{"formula": "β-Ga2O3/β-Al1.25In0.5Ga0.25O3, pseudomorphic on β-Al1.5Ga0.5O3(001)", "xc": "an ML model of a dielectric-dependent hybrid+SOC", "remark": "this method failed a lab check", "band offset CBM(β-Al1.25In0.5Ga0.25O3) − CBM(β-Ga2O3) [eV]": 0.4}
{"formula": "C12H18N2O4", "sg": "P21", "xc": "ML-r²SCAN", "high-frequency dielectric constant ε_∞ (r2SCAN)": 2.5}